Surrogate-model predictions

## P-62m Pt2Ge(10-10) on Fm-3m K2PtCl6(100)
ML-r²SCAN+rVV10 results
remark: this method failed a lab check: work of separation
ideal work of separation (W_sep): 0.45 J/m²

## Mg(0001) (P6₃/mmc)/BaPd(010) (Cmcm) junction
ML-r²SCAN+rVV10 results
ideal work of separation (W_sep): 0.82 J/m²

## Rh(111) on TaN-ended Ta2N(10−11) (ε-Fe2N structure)
ML-r²SCAN+rVV10 results
remark: this method has passed no lab check, and failed one on pairs that react
separation work: 3.96 J/m²

## Ag(111) (Fm-3m)/InGaAs₂(100) (P-4m2) [zincblende (110)] junction
ML-r²SCAN+rVV10 results
remark: this method failed a lab check: work of separation
ideal work of separation (W_sep): 1.18 J/m²

## YPd₃(111) (Pm-3m)/ZnSe(110) (F-43m) junction
ML-r²SCAN+rVV10 results
remark: this method failed a lab check: work of separation
ideal work of separation (W_sep): 1.38 J/m²

## Ta₂O₅(110)/Y(0001) interface
ML-r²SCAN+rVV10 results
remark: this method failed a lab check: a work of adhesion's change between two substrates
separation work: 2.63 J/m²

## Al₂O₃(0001) (R-3c)/ZnGeO₃(0001) (R-3) junction
ML-r²SCAN+rVV10 results
ideal work of separation (W_sep): 2.14 J/m²

## Pm-3m Ni3Si(110) on Pm-3m BaSnO3(110)
ML-r²SCAN+rVV10 results
remark: this method failed a lab check: work of separation
ideal work of separation (W_sep): 2.31 J/m²

## SrTl(100) (Pm-3m)/La₂TiO₅(100) (Pnma) junction
ML-r²SCAN+rVV10 results
remark: this method failed a lab check: work of separation
ideal work of separation (W_sep): 1.03 J/m²

## Pt₂B(0001) (P6₃/mmc)/MgCl₂(0001) (P-3m1) junction
ML-r²SCAN+rVV10 results
remark: this method failed a lab check: work of separation
ideal work of separation (W_sep): 0.34 J/m²

## Gd₂BiO₂(101) (I4/mmm)/Li₂S(111) (Fm-3m) junction
ML-r²SCAN+rVV10 results
remark: this method failed a lab check: work of separation
ideal work of separation (W_sep): 0.79 J/m²

## Na₂PtO₂(001) (Immm)/SrS₂(001) (I4/mcm) junction
ML-r²SCAN+rVV10 results
ideal work of separation (W_sep): 0.44 J/m²

## LuPd(110) (Pm-3m)/Pt(110) (Fm-3m) junction
ML-r²SCAN+rVV10 results
ideal work of separation (W_sep): 4.76 J/m²

## SrSnO₃(001)/Ag(001) interface
ML-r²SCAN+rVV10 results
remark: this method failed a lab check: a work of adhesion's change between two substrates
separation work: 1.18 J/m²

## LaCuOS(102) (P4/nmm)/ScF₃(110) (Pm-3m) junction
ML-r²SCAN+rVV10 results
ideal work of separation (W_sep): 0.86 J/m²

## TiAl-terminated Ti₃AlC(111)/Al(001) interface
ML-r²SCAN+rVV10 results
remark: this method has passed no lab check, and failed one on pairs that react
separation work: 3.27 J/m²

## PtSe₂(0001) (P-3m1)/SrV₂O₆(001) (Pnma) junction
ML-r²SCAN+rVV10 results
remark: this method failed a lab check: work of separation
ideal work of separation (W_sep): 0.3 J/m²

## InP(110) (F-43m)/NaInSe₂(11-20) (R-3m) junction
ML-r²SCAN+rVV10 results
ideal work of separation (W_sep): 0.95 J/m²

## P4/nmm LaSF(001) on Pm-3m Ca3SnO(110)
ML-r²SCAN+rVV10 results
ideal work of separation (W_sep): 0.78 J/m²

## α-silicon nitride-type Si₃N₄(0001)/Rh(001) interface
ML-r²SCAN+rVV10 results
remark: this method failed its lab check
separation work: 2.57 J/m²

## TiGa₃(001) (I4/mmm)/Ag₂O(100) (Pn-3m) junction
ML-r²SCAN+rVV10 results
remark: this method failed a lab check: work of separation
ideal work of separation (W_sep): 3.98 J/m²

## Cu₂ZnSnS₄(100) (I-4)/SrO(100) (Fm-3m) junction
ML-r²SCAN+rVV10 results
ideal work of separation (W_sep): 0.34 J/m²

## BaTe₃(001) (P-42₁m)/YN(100) (Fm-3m) junction
ML-r²SCAN+rVV10 results
ideal work of separation (W_sep): 0.49 J/m²

## Hf₅Te₄(110) (I4/m)/Zr₂Se(100) (Pnnm) junction
ML-r²SCAN+rVV10 results
ideal work of separation (W_sep): 1.24 J/m²

## rutile-type GeO₂(101)/Cd(0001) interface
ML-r²SCAN+rVV10 results
remark: this method failed a lab check: a work of adhesion's change between two substrates
separation work: 0.8 J/m²

## Y₂C(0001) (R-3m)/Cr₃Si(100) (Pm-3n) junction
ML-r²SCAN+rVV10 results
ideal work of separation (W_sep): 3.21 J/m²

## TaO₂(100) (P4₂/mnm)/PtGe(011) (Pnma) junction
ML-r²SCAN+rVV10 results
ideal work of separation (W_sep): 0.75 J/m²

## Pm-3m Ba3SnO(111) on F-43m GaAs(111)A
ML-r²SCAN+rVV10 results
remark: this method failed a lab check: work of separation
ideal work of separation (W_sep): 1.66 J/m²

## Fm-3m ThN(100) on P4/nmm PbClF(001)
ML-r²SCAN+rVV10 results
remark: this method failed a lab check: work of separation
ideal work of separation (W_sep): 0.95 J/m²

## HfRu(100) (Pm-3m)/Ni₂Si(100) (Pnma) junction
ML-r²SCAN+rVV10 results
ideal work of separation (W_sep): 5.1 J/m²

## P42/mmc PtS(101) on F-43m CuI(110)
ML-r²SCAN+rVV10 results
ideal work of separation (W_sep): 0.59 J/m²

## Ti(0001) (P6₃/mmc)/CaPdF₆(11-20) (R-3) junction
ML-r²SCAN+rVV10 results
remark: this method failed a lab check: work of separation
ideal work of separation (W_sep): 7.98 J/m²